Machine-learning estimates, not calculations

- wurtzite GaN [P63mc], Ge on Ga's site next to interstitial Ga: ML-estimated HSE06 complex binding energy with E_F at the valence band's top -1.53 eV
- zinc-blende GaAs, B on Ga's site next to Zr on Ga's site: ML-estimated HSE06 binding energy for E_F pinned at the conduction band's bottom 0.03 eV
- zinc-blende SiGe, nearest-neighbor pair of an O interstitial and F replacing a Ge atom, an ordered alloy: surrogate HSE06 binding energy of the neutral pair 1.43 eV
- bixbyite Sc2O3, As on Sc's site next to Sr on Sc's site: surrogate HSE06 binding energy (positive if they attract) (As_Sc(+2) + Sr_Sc(0) → As_Sc–Sr_Sc(+2)) 0.64 eV
- CuAu-I ordered InGaAs2 [P-4m2], complex of Al on the In site and W substituting for Ga, an ordered alloy: ML-estimated HSE06 stabilization energy of the pair in Al_In(0) + W_Ga(+2) → Al_In–W_Ga(+2) -0.07 eV
- m-HfO2, Be interstitial paired with an interstitial H atom at nearest-neighbour distance: ML-estimated HSE06 binding energy with pair and constituents neutral 2.22 eV
- 4H-SiC, La_Si-O_i pair: ML-estimated HSE06 pair binding energy for a Fermi level at the conduction band's bottom -0.11 eV
- diamond, nearest-neighbor pair of a Na_i interstitial and O replacing a C atom: estimated HSE06 binding energy (positive if they attract) (O_C(-2) + Na_i(+1) → O_C–Na_i(-1)) 5.1 eV
- beta-Si3N4, Be-on-Si substitution and one Sc atom in place of a host Si atom on neighbouring sites: surrogate HSE06 binding energy evaluated at the conduction band's bottom -1.14 eV
- α-quartz SiO2, nearest-neighbour configuration of an interstitial Be atom and substitutional Mg on the Si site: ML-estimated HSE06 binding energy associated with Mg_Si(-2) + Be_i(+1) → Mg_Si–Be_i(-1) 3.2 eV
- cubic BAs, substitutional Si on the As site as a nearest neighbour of a single Li interstitial: estimated HSE06 binding energy in the neutral charge state 2.47 eV
- silicon, Pd on Si's site next to interstitial Cr: ML-estimated HSE06 fixed-charge binding energy (q = 0) 1.36 eV
- anatase TiO2 [I41/amd], Fe replacing a Ti atom paired with substitutional Mg on the Ti sublattice: ML-predicted HSE06 binding energy of the 0 complex 0.45 eV
- alpha-Ge, complex of Pd at a Ge site and a Li_i interstitial: ML-predicted HSE06 pair binding energy at total charge +1 0.28 eV
- periclase (MgO), B on Mg's site next to Cu on Mg's site: surrogate HSE06 binding energy in the neutral charge state 3.19 eV
- alpha-Al2O3 [R-3c], nearest-neighbor pair of Be substituting for Al and an As atom occupying an O site: ML-HSE06 binding energy (positive if they attract) (between neutral defects) 2.88 eV
- 2H-MoS2, Mg in place of one Mo atom paired with substitutional Sn on the Mo sublattice: estimated HSE06 binding energy, neutral complex from neutral partners 0.63 eV
- β-Ga2O3 [C2/m], Sc in place of one Ga atom paired with a Sr_Ga substitution: ML-HSE06 binding energy with pair and constituents neutral 0.1 eV
- hafnon, HfSiO4, 1NN complex of interstitial Mn with La at a site normally held by Hf: ML-predicted HSE06 neutral binding energy 4.53 eV
- α-quartz GeO2 [P3121], nearest-neighbour pair of Te substituting for O and Ga at a site normally held by Ge: estimated HSE06 complex binding energy for total charge +4 3.86 eV
- HfZrO4 [Pc], complex of interstitial Cr and the F_O substitutional defect at nearest-neighbour separation, an ordered alloy: ML-estimated HSE06 binding energy at E_F = mid-gap -0.18 eV
- rutile SnO2, nearest-neighbour configuration of the Si-on-Sn substitution and one Nb atom in place of a host Sn atom: estimated HSE06 pair binding energy at total charge +1 0.23 eV
- A-type La2O3, yttrium replacing a lanthanum atom next to an extra, interstitial nickel atom: ML-predicted HSE06 binding energy of the neutral pair 0.28 eV
- ceria (CeO2) [Fm-3m], P on O's site next to interstitial vanadium (V, which isn't a vacancy): ML-HSE pair binding energy for P$_{\mathrm{O}}^{5+}$ + vanadium$_{\mathrm{i}}^{3+}$ → (P$_{\mathrm{O}}$-vanadium$_{\mathrm{i}}$)$^{8+}$ (> 0 is attractive) -1.54 eV
- zinc-blende GaP, boron replacing a gallium atom next to tellurium replacing a phosphorus atom: ML-estimated HSE06 binding energy of the complex formed via B_Ga(0) + Te_P(+1) → B_Ga–Te_P(+1) 0.24 eV
- monoclinic ZrO2, one Cl atom in an interstitial position directly beside interstitial H: ML-estimated HSE06 reaction energy gain for Cl_i(-1) + H_i(+1) → Cl_i–H_i(0) 0.77 eV
- wurtzite ZnO, manganese on the zinc site next to niobium replacing a zinc atom: ML-HSE06 binding energy (positive if they attract) (between neutral defects) 0.23 eV
- bixbyite Y2O3, complex of a Ca_Y substitution and a Zn_Y substitution: ML-HSE06 binding energy (positive if they attract) (between neutral defects) 0.96 eV
- zinc-blende InP [F-43m], Lu on In's site next to interstitial Mn: ML-HSE06 binding energy (positive if they attract) (between neutral defects) 0.16 eV
- wurtzite AlN [P63mc], Mn occupying one Al site directly beside one B atom in place of a host Al atom: ML-HSE06 binding energy (positive if they attract) (B_Al(0) + Mn_Al(+2) → B_Al–Mn_Al(+2)) 0.45 eV
- bixbyite In2O3, nearest-neighbour configuration of substitutional Cu on the In site and a single In vacancy: estimated HSE06 binding energy of the pair in charge state -1 1.12 eV
- rhombohedral LaAlO3 [R-3c], Mo substituting for La next to a Cl atom at an interstitial site: ML-estimated HSE06 energy lowering upon pairing, Mo_La(+2) + Cl_i(+1) → Mo_La–Cl_i(+3) 0.54 eV